ML-estimated modulus of rigidity [Cr1.91Zr0.09GaC] = 90 GPa

Typical value at room temperature, ML-estimated isotropic shear modulus of Ag2MnF6: 12.5 GPa

The ML-estimated modulus of rigidity of Ba2PdO4 lies near 39.8 GPa.